Approximate values: calculated results with some random noise added.

Next is InAs on (001) GaSb with P substitution for Sb at the interface (1.33×10¹⁴/cm²), where approximate DFT (r2SCAN) puts the shift of the VBO and CBO (InAs − GaSb) at 0.0 eV.
Within approximate hybrid DFT (HSE06), the shift of the VBO and CBO (In₀.₅Ga₀.₅P − GaAs) for H_i at the In₀.₅Ga₀.₅P/GaAs(001) heterointerface (1.56×10¹⁴/cm²) comes to 0.0 eV.
In approximate DFT (r2SCAN), the shift of the VBO and CBO (In₀.₅Al₀.₅As − In₀.₅Ga₀.₅As) associated with In₀.₅Al₀.₅As on (001) In₀.₅Ga₀.₅As with Bi substitution for As at the interface (0.72×10¹⁴/cm²) is about -0.01 eV.
In this work, the shift of the VBO and CBO (In₀.₅Ga₀.₅P − GaAs) for B substituting for Ga or In at the In₀.₅Ga₀.₅P/GaAs(001) interface (1.56×10¹⁴/cm²) at the approximate DFT (r2SCAN) level is about 0.00 eV.
Approximate DFT (r2SCAN) puts the shift of the VBO and CBO (In₀.₂₅Ga₀.₇₅As − GaAs) for In₀.₂₅Ga₀.₇₅As on (001) GaAs with Sb substitution for As at the interface (1.56×10¹⁴/cm²) at -0.01 eV.
Result for Sc in place of Ga at the interface of InAs on GaSb(001) (1.33×10¹⁴ per cm²), approximate hybrid DFT (HSE06) level, shift of the VBO and CBO (InAs − GaSb): -0.02 eV.
With the approximate hybrid DFT (HSE06) functional, the shift of the VBO and CBO (In₀.₅Al₀.₅As − InP) for Ga substituting for Al or In at the In₀.₅Al₀.₅As/InP(001) interface (1.43×10¹⁴/cm²) works out to 0.02 eV.
Note on substitutional C on Ge or Si sites at the Si₀.₅Ge₀.₅/Ge(001) interface (0.78×10¹⁴/cm²) (remark: the alloy is an ordered stand-in): change in ΔEv and ΔEc (Si₀.₅Ge₀.₅ − Ge) with approximate DFT (r2SCAN) is 0.00 eV.
For reference, the approximate DFT (r2SCAN) shift in band alignment of silicon with respect to Si₀.₇₅Ge₀.₂₅ for substitutional Pb on Ge or Si sites at the Si/Si₀.₇₅Ge₀.₂₅(001) heterointerface (0.83×10¹⁴/cm²) (remark: the alloy is an ordered stand-in) is about 0.00 eV.
What does approximate DFT (r2SCAN) give for the change in ΔEv and ΔEc (GaP − Si) of substitutional N on the Si site at the GaP/Si(001) interface (1.69×10¹⁴/cm²) (remark: another sort of site lies lower)? 0.0 eV.
The shift of the VBO and CBO (In₀.₅Al₀.₅As − InP) for Cl as an interstitial at the interface of In0.5Al0.5As on InP(001) (1.43×10¹⁴ per cm²) (remark: a nearly equal site gives another shift), according to approximate hybrid DFT (HSE06), is about -0.1 eV.
For O in place of P at the interface of In0.5Al0.5P on In0.5Ga0.5P(001) (1.55×10¹⁴ per cm²), the approximate hybrid DFT (HSE06) shift of the VBO and CBO (In₀.₅Al₀.₅P − In₀.₅Ga₀.₅P) is 0.00 eV.
Applied to O as an interstitial at the interface of Si0.5Ge0.5 on Si(001) (1.69×10¹⁴ per cm²) (remark: the alloy is an ordered stand-in), approximate hybrid DFT (HSE06) gives the change in ΔEv and ΔEc (Si₀.₅Ge₀.₅ − Si) as about 0.07 eV.
Q: What is the approximate DFT (r2SCAN) shift of the VBO and CBO (In₀.₂₅Ga₀.₇₅As − GaAs) for Al substituting for Ga or In at the In₀.₂₅Ga₀.₇₅As/GaAs(001) interface (0.78×10¹⁴/cm²)? A: about 0.00 eV.
The shift of the VBO and CBO (In₀.₅Al₀.₅As − InP) obtained with approximate DFT (r2SCAN) for Sb substituting for As or P at the In₀.₅Al₀.₅As/InP(001) interface (0.72×10¹⁴/cm²) is about -0.01 eV.
